Machine-learning estimates, not calculations

monoclinic HfO2, Ca_Hf-N_i pair by ML-estimated HSE06 (remark: shallow levels aren't counted) => 0/-1 charge-state transition energy above the VBM 2.5 eV